Machine-learning estimates for known or invented materials (not first-principles results)

Crystal & Space group & System & Functional & Remark & Result \\
\hline
Pm-3m ScAl3(110) on Ia-3d Y3Al5O12(110) & - & - & ML-r2SCAN+rVV10 with HSE06 band edges & this method failed a lab check & electron barrier 1.5 eV \\
CuLuBaSe4 & P-1, No. 2 & evaluated at temperature T = 300 K & ML-r²SCAN & - & isotopically pure lattice thermal conductivity 1.1 W/(m K) \\
Ba2TeS & Fm-3 & - & ML-r2SCAN+rVV10 & - & mean lattice thermal conductivity with one isotope of each element at 300 K by the Boltzmann equation in r2SCAN 3.2 W/(m K) \\
BaNiInSbO6 & F-43m, No. 216 & - & ML-HSE & - & electronic permittivity 4.1 \\
AgCuHgGeS4 & I-4, No. 82 & Li on the Hg site (LiHg), growth conditions most conducive to defect formation & ML-r2SCAN with HSE06 band edges & further charges may be stable & formation energy with Fermi level in mid gap 0.3 eV \\
non-crystalline HfMgLaOx (Hf:Mg:La = 75:18:7) & - & - & ML-r2SCAN+rVV10 & a learned potential made the glass & formation energy -3.6 eV/atom \\
ZnCo6Pd5 & Cmmm, No. 65 & - & ML-r²SCAN & - & plasma frequency 5.6 eV \\
AgCa2InSe4 & I-42m & Ag on Ca's site, in the growth that favours it most & ML-r2SCAN+rVV10 with HSE06 band edges & further charges may be stable & formation energy with Fermi level in mid gap 0.3 eV \\
SiNi4As4O11 & P-1 & - & ML-r2SCAN+U and HSE06 & - & static dielectric constant 7 \\
MgTi2O2(PO4)2 & P21/c & interstitial H & ML-HSE & further charges may be stable & transition level above valence band (+1/0) 3.7 eV \\
Ba3Cu2O5 & Cmcm, No. 63 & - & ML-r2SCAN+U & - & shear modulus 43 GPa \\
K2MnSe2 & Ibam & - & ML-r2SCAN+rVV10 & without LO-TO splitting & highest zone-center phonon 235 cm⁻¹ \\
Si4CS6 & F-43m, No. 216 & Tl on the C site (TlC) & an ML model of the study of a defect (r2SCAN+rVV10, against HSE06's band edges, with one trapped carrier's self-interaction removed) & further charges may be stable & defect's formation energy in mid-gap, under the growth that favours it 3.5 eV \\
La6CaO4(PO4)4 & P-1 & - & ML-HSE & - & electronic permittivity 3.3 \\
Li3Hg3Sn & Cmmm, No. 65 & - & ML-r2SCAN+rVV10 & - & plasma frequency 5.7 eV \\
non-crystalline TiBiNbSiOx (Ti:Bi:Nb:Si = 57:23:11:9) & - & - & ML-r2SCAN with HSE06's shift & a learned potential made the glass; this method failed a lab check & estimated Tauc gap 3.9 eV \\